Machine-learning estimates, not calculations

Q: What does estimated r2SCAN+rVV10 give for TiGa3(112) on ScPt3(110)?
A: The interfacial work of separation is 4.02 J/m².

Task: estimate the estimated r2SCAN+rVV10 result for NiB(010) on Zn(0001).
Answer: interfacial work of separation 2.11 J/m²

Q: What does estimated r2SCAN+rVV10 give for Au(100) on VRh3(100)?
A: The interfacial work of separation is 3.94 J/m².

Task: estimate the estimated r2SCAN+rVV10 result for CoSi2(110) on LaRh2(100).
Answer: interfacial work of separation 3.7 J/m²

Q: What does estimated r2SCAN+rVV10 give for AlP(110) on YPtSb(110)?
A: The interfacial work of separation is 1.23 J/m².

Q: What does estimated r2SCAN+rVV10 give for BaBiO3(001) on KPrO2(0001)?
A: The interfacial work of separation is 1.06 J/m².

Task: estimate the estimated r2SCAN+rVV10 result for Na2S(111) on InS(101).
Answer: interfacial work of separation 0.54 J/m²

Task: estimate the estimated r2SCAN+rVV10 result for Mo3Ga(111) on GaS(0001) (remark: this method failed a lab check: work of separation).
Answer: interfacial work of separation 1.24 J/m²

Q: What does estimated r2SCAN+rVV10 give for PdGa(100) on Sr3GeO(010) (remark: this method failed a lab check: work of separation)?
A: The interfacial work of separation is 1.53 J/m².

Task: estimate the estimated r2SCAN+rVV10 result for V3Sn(100) on Lu(10-10).
Answer: interfacial work of separation 3.17 J/m²

Task: estimate the estimated r2SCAN+rVV10 result for Pm-3n Mo3Ge(100) on R-3m BaNiF6(10-10) (remark: this method failed a lab check: work of separation).
Answer: interfacial work of separation 2.69 J/m²

Q: What does estimated r2SCAN+rVV10 give for Pm-3m BaNbO3(100) on Cmcm NiB(010)?
A: The interfacial work of separation is 2.56 J/m².

Task: estimate the estimated r2SCAN+rVV10 result for LiBr(100) on RbBr(100).
Answer: interfacial work of separation 0.2 J/m²

Task: estimate the estimated r2SCAN+rVV10 result for Tc(0001) on Sn(100).
Answer: interfacial work of separation 2.86 J/m²

Q: What does estimated r2SCAN+rVV10 give for Pm-3m YMg(100) on Fm-3m Al(100)?
A: The interfacial work of separation is 2.32 J/m².

Q: What does estimated r2SCAN+rVV10 give for P21/c Pd7Se2(100) on P4/mmm CoPt(101)?
A: The interfacial work of separation is 2.67 J/m².